Approximate values: calculated results with some random noise added.

Entry for the Ga2AsP (100) [zincblende (110)]/BaSnO3 (100) interface: approximate r2SCAN+rVV10 with HSE06 band edges conduction offset (film less substrate) = 1.56 eV.
What does approximate r2SCAN+rVV10 with HSE06 band edges give for the conduction offset (film less substrate) of the Li2S (111)/Ag2BaGeS4 (100) interface? about 2.4 eV.
Here the conduction offset (film less substrate) for P-4m2 InGaSb2(100) [zincblende (110)] on P63mc CuI(10-10) is given by approximate r2SCAN+rVV10 with HSE06 band edges as -1.42 eV.
Note that the approximate r2SCAN+rVV10 with HSE06 band edges conduction offset (film less substrate) for the AlInAs2 (100) [zincblende (110)]/LiAlGe (110) interface is about -0.4 eV.
According to approximate r2SCAN+rVV10 with HSE06 band edges, the conduction offset (film less substrate) for C2/c ZnSiO3(100) on P21/m ZrS3(001) equals 3.72 eV.
For reference, the approximate r2SCAN+rVV10 with HSE06 band edges conduction offset (film less substrate) for Fm-3m Rb2S(111) on P-3m1 Nd2O2Se(0001) (remark: 4f levels left out) is 0.8 eV.
According to approximate r2SCAN+rVV10 with HSE06 band edges, the conduction offset (film less substrate) for F-43m AlP(100) on P4/nmm SnO(001) equals 1.29 eV.
Based on approximate r2SCAN+rVV10 with HSE06 band edges, the conduction offset (film less substrate) for the BiSe2 (100)/CaMg2Bi2 (0001) interface is estimated at about -1.3 eV.
Estimated conduction offset (film less substrate) for the HfO2 (011) (Pbca)/Mg3P2O8 (011) interface (approximate r2SCAN+rVV10 with HSE06 band edges): about -1.14 eV.
Approximate r2SCAN+rVV10 with HSE06 band edges puts the conduction offset (film less substrate) for the AlF3 (0001)/In6WO12 (0001) interface at about 4.3 eV.
Within the approximate r2SCAN+rVV10 with HSE06 band edges approximation, the conduction offset (film less substrate) for the GaAs (100)/Ba2HfS4 (001) interface takes the value 1.61 eV.
The conduction offset (film less substrate) for the NdAlO3 (10-14)/cubic CdSe (110) interface (remark: 4f levels left out), according to approximate r2SCAN+rVV10 with HSE06 band edges, is about 2.70 eV.
We consider F-43m ZnSe(110) on Pn-3m Ag2O(110), for which the approximate r2SCAN+rVV10 with HSE06 band edges conduction offset (film less substrate) is 2.12 eV.
Evaluating the conduction offset (film less substrate) for the GaSe (0001) (P6_3/mmc)/rhombohedral Al2O3 (0001) interface with approximate r2SCAN+rVV10 with HSE06 band edges gives -4.77 eV.
Within approximate r2SCAN+rVV10 with HSE06 band edges, the conduction offset (film less substrate) for the cubic PbTiO3 (110)/cubic La2O3 (110) interface comes to about -2.0 eV.
